Rough figures, taken from calculations and perturbed at random.

Here the barrier to migration along the (0 0 1) plane for Si migration by the vacancy mechanism in Al2O3 (R-3c, corundum, on Al's site, paired with a vacancy of Al, charge -2) is given by approximate DFT (r2SCAN) as about 2.4 eV.
For Ca hopping between interstitial positions in rhombohedral FOY (R-3m, q=+2) (remark: In r2SCAN the search met a form with two or more host atoms on other elements' sites, 2.2 eV under the path's top), the approximate DFT (r2SCAN) migration barrier in all three dimensions is 3.65 eV.
With approximate DFT (r2SCAN), the migration barrier in all three dimensions for vacancy-mediated F diffusion on the O sublattice in rhombohedral AlLaO3 (R-3c, q=+1) (remark: At the highest saddle the closed shell isn't the lowest electronic state) is about 2.78 eV.
Method: approximate hybrid DFT (HSE06); property: energy barrier for migration along [0 1 0]; structure: Ru hopping between interstitial positions in orthorhombic F3Y (Pnma, q=+1, unpaired electrons: 1); value: 1.9 eV.
The approximate hybrid DFT (HSE06) prediction for the migration barrier in all three dimensions of Ag hopping between interstitial positions in zinc-blende BN (F-43m, q=0, unpaired electrons: 1) is 2.90 eV.
For H hopping between interstitial positions in zinc-blende SeZn (F-43m, q=-1), approximate hybrid DFT (HSE06) gives the migration barrier in all three dimensions as 0.73 eV.
In approximate DFT (r2SCAN), the barrier to migration along the (0 0 1) plane associated with Ta hopping between interstitial positions in hexagonal BN (P63/mmc, q=+2, unpaired electrons: 3) is 1.8 eV.
Note that the approximate DFT (r2SCAN) energy barrier for migration along [0 0 1] for Li hopping between interstitial positions in rutile GeO2 (P42/mnm, q=+1) is about 0.17 eV.
Note that the approximate hybrid DFT (HSE06) energy barrier for migration along [0 0 1] for In migration by the interstitial mechanism in ZrSiO4 (I41/amd, zircon-type, charge +3) is about 0.56 eV.
Question: For In hopping between interstitial positions in zinc-blende BN (F-43m, q=+3) (remark: In r2SCAN a form with the displaced host atom further from the guest, or the host further rearranged, lies up to 0.3 eV below the lowest compact form), what is the migration barrier in all three dimensions in approximate DFT (r2SCAN)? Answer: about 4.4 eV.
Here the migration barrier in all three dimensions for S hopping between interstitial positions in zinc-blende InP (F-43m, q=0) is given by approximate hybrid DFT (HSE06) as about 1.24 eV.
[approximate DFT (r2SCAN)] The energy barrier for migration along [0 0 1] for vacancy-mediated In diffusion on the Hf sublattice in monoclinic HfO2 (P21/c, q=-5) (remark: The guest and the vacancy have formal charges of one sign, so they may repel, and be kept together only by the definition) is 2.7 eV.
Here the energy barrier for migration along [0 0 1] for P hopping between interstitial positions in zircon-type HfO4Si (I41/amd, q=-1) is given by approximate hybrid DFT (HSE06) as about 0.6 eV.
When Zr hopping between interstitial positions in zinc-blende CdTe (F-43m, q=+4) is treated with approximate hybrid DFT (HSE06), the migration barrier in all three dimensions is about 1.89 eV.
